Estimates, from a fitted model

# ML-estimated energy gap [eV]
Co5H22C12O13.94Br0.06 (P-1) | 3.54
Ba0.75Ca2.25N0.92Se0.06Sb | 1.27
In0.99Ga0.01N | 0.88
Pr0.02La0.98Cd3P3 | 0.71
YBi1.1Sb0.9ClO4 | 2.26
InS6Sb0.5As0.5Ca2 | 2.22
Cs2TiNa2S4 | 3.00
HgLaRbS3 | 3.09
Cl11NaPdZr2 | 2.37
AlEuTe3 | 1.13
Ge0.17Sn0.83Se | 0.88
Na6PS5Cl | 3.43
ZnIn2Te0.1Se3.9 | 1.81
Ag2MnSe2 | 1.05
AgAlMg2Se4 | 2.87
Sn0.92Ti0.08O2 (P42/mnm) | 3.85